Crystal & Method & Remark & Result \\
\hline
LaScO₃/SrHfₓSn₁₋ₓO₃ (x = 0.5) interface (substrate: SrTiO₃(001)) & an ML model of a dielectric-dependent hybrid+SOC & this method failed a lab check & valence band offset of LaScO₃ with respect to SrHf₀.₅Sn₀.₅O₃ 0.8 eV \\
β-AlₓIn₁₋ₓGaO₃ (x = 0.5)/β-Al₁.₂₅In₀.₅Ga₀.₂₅O₃ interface (substrate: β-Al₁.₂₅In₀.₂₅Ga₀.₅O₃(010)) & an ML model of a dielectric-dependent hybrid+SOC & this method failed a lab check & valence band offset of β-Al₀.₅In₀.₅GaO₃ with respect to β-Al₁.₂₅In₀.₅Ga₀.₂₅O₃ 0.4 eV \\
LaInO3/YSc0.5In0.5O3 on LaScO3(001) & an ML model of a dielectric-dependent hybrid+SOC & this method failed a lab check & valence band offset of LaInO₃ with respect to YSc₀.₅In₀.₅O₃ 0.3 eV \\
KSbO3/K0.5Ag0.5Nb0.75Sb0.25O3 on SrTiO3(001) & an ML model of a dielectric-dependent hybrid+SOC & this method failed a lab check & valence band offset of KSbO₃ with respect to K₀.₅Ag₀.₅Nb₀.₇₅Sb₀.₂₅O₃ -0.6 eV \\
β-Al2O3/β-Al0.5In0.25Ga1.25O3 on β-Al1.5In0.5O3(010) & an ML model of a dielectric-dependent hybrid+SOC & this method failed a lab check & valence band offset of β-Al₂O₃ with respect to β-Al₀.₅In₀.₂₅Ga₁.₂₅O₃ -0.3 eV \\
Ba0.5Sr0.5TiO3/PbSnO3 on BaZrO3(001) & an ML model of a dielectric-dependent hybrid+SOC & this method failed a lab check & valence band offset of Ba₀.₅Sr₀.₅TiO₃ with respect to PbSnO₃ 0.0 eV \\
β-Al₁.₅In₀.₂₅Ga₀.₂₅O₃/β-Al₀.₇₅In₀.₅Ga₀.₇₅O₃ interface (substrate: β-Al₁.₂₅In₀.₅Ga₀.₂₅O₃(2̄01)) & an ML model of a dielectric-dependent hybrid+SOC & this method failed a lab check & valence band offset of β-Al₁.₅In₀.₂₅Ga₀.₂₅O₃ with respect to β-Al₀.₇₅In₀.₅Ga₀.₇₅O₃ -0.5 eV \\
β-(AlₓGa₁₋ₓ)₂O₃ (x = 0.625)/β-(AlₓGa₁₋ₓ)₂O₃ (x = 0.75) interface (substrate: β-Al₀.₇₅In₀.₂₅GaO₃(2̄01)) & an ML model of a dielectric-dependent hybrid+SOC & this method failed a lab check & valence band offset of β-Al₁.₂₅Ga₀.₇₅O₃ with respect to β-Al₁.₅Ga₀.₅O₃ 0.1 eV \\
β-Al₀.₂₅In₀.₂₅Ga₁.₅O₃/β-(AlₓIn₁₋ₓ)₂O₃ (x = 0.75) interface (substrate: β-Al₀.₅In₀.₂₅Ga₁.₂₅O₃(2̄01)) & an ML model of a dielectric-dependent hybrid+SOC & this method failed a lab check & valence band offset of β-Al₀.₂₅In₀.₂₅Ga₁.₅O₃ with respect to β-Al₁.₅In₀.₅O₃ 0.2 eV \\
KTaO3/K0.5Ag0.5NbO3 on GdScO3(001) & an ML model of a dielectric-dependent hybrid+SOC & this method failed a lab check & valence band offset of KTaO₃ with respect to K₀.₅Ag₀.₅NbO₃ -0.5 eV \\
β-Al₀.₂₅In₀.₂₅Ga₁.₅O₃/β-(AlₓGa₁₋ₓ)₂O₃ (x = 0.625) interface (substrate: β-Ga₂O₃(001)) & an ML model of a dielectric-dependent hybrid+SOC & this method failed a lab check & valence band offset of β-Al₀.₂₅In₀.₂₅Ga₁.₅O₃ with respect to β-Al₁.₂₅Ga₀.₇₅O₃ 0.2 eV \\
β-Al₀.₇₅In₀.₅Ga₀.₇₅O₃/β-(AlₓGa₁₋ₓ)₂O₃ (x = 0.375) interface (substrate: β-Al₀.₇₅Ga₁.₂₅O₃(2̄01)) & an ML model of a dielectric-dependent hybrid+SOC & this method failed a lab check & valence band offset of β-Al₀.₇₅In₀.₅Ga₀.₇₅O₃ with respect to β-Al₀.₇₅Ga₁.₂₅O₃ 0.5 eV \\
β-AlGaO₃/β-Al₁.₅In₀.₂₅Ga₀.₂₅O₃ interface (substrate: β-Al₀.₅In₀.₂₅Ga₁.₂₅O₃(010)) & an ML model of a dielectric-dependent hybrid+SOC & this method failed a lab check & valence band offset of β-AlGaO₃ with respect to β-Al₁.₅In₀.₂₅Ga₀.₂₅O₃ 0.2 eV \\
Y₀.₅Bi₀.₅Al₀.₂₅In₀.₇₅O₃/SrZrₓGe₁₋ₓO₃ (x = 0.75) interface (substrate: SrTiO₃(001)) & an ML model of a dielectric-dependent hybrid+SOC & this method failed a lab check & valence band offset of Y₀.₅Bi₀.₅Al₀.₂₅In₀.₇₅O₃ with respect to SrZr₀.₇₅Ge₀.₂₅O₃ 1.4 eV \\
SrZrₓTi₁₋ₓO₃ (x = 0.75)/KNbO₃ interface (substrate: BiScO₃(001)) & an ML model of a dielectric-dependent hybrid+SOC & this method failed a lab check & valence band offset of SrZr₀.₇₅Ti₀.₂₅O₃ with respect to KNbO₃ -0.5 eV \\
BaZrO₃/La₀.₅Bi₀.₅In₀.₅Lu₀.₅O₃ interface (substrate: La₀.₅Bi₀.₅In₀.₅Lu₀.₅O₃(001)) & an ML model of a dielectric-dependent hybrid+SOC & this method failed a lab check & valence band offset of BaZrO₃ with respect to La₀.₅Bi₀.₅In₀.₅Lu₀.₅O₃ -1.0 eV \\
β-AlₓIn₁₋ₓGaO₃ (x = 0.75)/β-AlGaO₃ interface (substrate: β-Al₀.₅Ga₁.₅O₃(001)) & an ML model of a dielectric-dependent hybrid+SOC & this method failed a lab check & valence band offset of β-Al₀.₇₅In₀.₂₅GaO₃ with respect to β-AlGaO₃ 0.1 eV \\
β-(AlₓGa₁₋ₓ)₂O₃ (x = 0.125)/β-Al₁.₂₅In₀.₂₅Ga₀.₅O₃ interface (substrate: β-Al₁.₅In₀.₂₅Ga₀.₂₅O₃(010)) & an ML model of a dielectric-dependent hybrid+SOC & this method failed a lab check & valence band offset of β-Al₀.₂₅Ga₁.₇₅O₃ with respect to β-Al₁.₂₅In₀.₂₅Ga₀.₅O₃ 0.2 eV \\
Ba₀.₅Sr₀.₅Sn₀.₅Ti₀.₅O₃/PbZrₓTi₁₋ₓO₃ (x = 0.5) interface (substrate: KNbO₃(001)) & an ML model of a dielectric-dependent hybrid+SOC & this method failed a lab check & valence band offset of Ba₀.₅Sr₀.₅Sn₀.₅Ti₀.₅O₃ with respect to PbZr₀.₅Ti₀.₅O₃ -1.3 eV \\
PbTiₓGe₁₋ₓO₃ (x = 0.25)/BaₓSr₁₋ₓTiO₃ (x = 0.5) interface (substrate: KTaO₃(001)) & an ML model of a dielectric-dependent hybrid+SOC & this method failed a lab check & valence band offset of PbTi₀.₂₅Ge₀.₇₅O₃ with respect to Ba₀.₅Sr₀.₅TiO₃ 0.6 eV \\
β-(InₓGa₁₋ₓ)₂O₃ (x = 0.125)/β-(AlₓGa₁₋ₓ)₂O₃ (x = 0.75) interface (substrate: β-Ga₂O₃(001)) & an ML model of a dielectric-dependent hybrid+SOC & this method failed a lab check & valence band offset of β-In₀.₂₅Ga₁.₇₅O₃ with respect to β-Al₁.₅Ga₀.₅O₃ 0.3 eV \\
KₓAg₁₋ₓNbO₃ (x = 0.5)/KSbO₃ interface (substrate: Ca₀.₅Pb₀.₅Zr₀.₅Hf₀.₅O₃(001)) & an ML model of a dielectric-dependent hybrid+SOC & this method failed a lab check & valence band offset of K₀.₅Ag₀.₅NbO₃ with respect to KSbO₃ 0.6 eV \\
SrSnO₃/SrZrₓHf₁₋ₓO₃ (x = 0.75) interface (substrate: BaSn₀.₅Ge₀.₅O₃(001)) & an ML model of a dielectric-dependent hybrid+SOC & this method failed a lab check & valence band offset of SrSnO₃ with respect to SrZr₀.₇₅Hf₀.₂₅O₃ -0.2 eV \\
CaSnO₃/KₓNa₁₋ₓSbO₃ (x = 0.5) interface (substrate: NdScO₃(001)) & an ML model of a dielectric-dependent hybrid+SOC & this method failed a lab check & valence band offset of CaSnO₃ with respect to K₀.₅Na₀.₅SbO₃ -0.3 eV \\
LaₓY₁₋ₓGaO₃ (x = 0.5)/LaAlₓSc₁₋ₓO₃ (x = 0.75) interface (substrate: KTa₀.₂₅Nb₀.₇₅O₃(001)) & an ML model of a dielectric-dependent hybrid+SOC & this method failed a lab check & valence band offset of La₀.₅Y₀.₅GaO₃ with respect to LaAl₀.₇₅Sc₀.₂₅O₃ -0.1 eV \\
SrHfₓTi₁₋ₓO₃ (x = 0.5)/KₓNa₁₋ₓNbO₃ (x = 0.5) interface (substrate: SrHfO₃(001)) & an ML model of a dielectric-dependent hybrid+SOC & this method failed a lab check & valence band offset of SrHf₀.₅Ti₀.₅O₃ with respect to K₀.₅Na₀.₅NbO₃ -0.4 eV \\
SrHf0.5Sn0.5O3/LaScO3 on SrZr0.75Sn0.25O3(001) & an ML model of a dielectric-dependent hybrid+SOC & this method failed a lab check & valence band offset of SrHf₀.₅Sn₀.₅O₃ with respect to LaScO₃ -0.6 eV \\
PbSnO₃/SrZrO₃ interface (substrate: BiScO₃(001)) & an ML model of a dielectric-dependent hybrid+SOC & this method failed a lab check & valence band offset of PbSnO₃ with respect to SrZrO₃ 1.0 eV \\
BaₓSr₁₋ₓTiO₃ (x = 0.5)/LaAlO₃ interface (substrate: AgTaO₃(001)) & an ML model of a dielectric-dependent hybrid+SOC & this method failed a lab check & valence band offset of Ba₀.₅Sr₀.₅TiO₃ with respect to LaAlO₃ 0.2 eV \\
NaTaₓNb₁₋ₓO₃ (x = 0.25)/NaNbO₃ interface (substrate: Ba₀.₅Ca₀.₅TiO₃(001)) & an ML model of a dielectric-dependent hybrid+SOC & this method failed a lab check & valence band offset of NaTa₀.₂₅Nb₀.₇₅O₃ with respect to NaNbO₃ 0.0 eV \\
YₓBi₁₋ₓScO₃ (x = 0.5)/YInO₃ interface (substrate: SrZr₀.₇₅Sn₀.₂₅O₃(001)) & an ML model of a dielectric-dependent hybrid+SOC & this method failed a lab check & valence band offset of Y₀.₅Bi₀.₅ScO₃ with respect to YInO₃ 0.6 eV \\
β-Sc₀.₇₅In₀.₅Ga₀.₇₅O₃/β-(InₓGa₁₋ₓ)₂O₃ (x = 0.125) interface (substrate: β-In₀.₂₅Ga₁.₇₅O₃(2̄01)) & an ML model of a dielectric-dependent hybrid+SOC & this method failed a lab check & valence band offset of β-Sc₀.₇₅In₀.₅Ga₀.₇₅O₃ with respect to β-In₀.₂₅Ga₁.₇₅O₃ 0.2 eV \\